Estimates from a network trained on simulations for real and hypothetical materials:

[ML-r2SCAN and r2SCAN+rVV10] Rb2O2 (rubidium peroxide) in Immm, #71: electronic permittivity = 2.6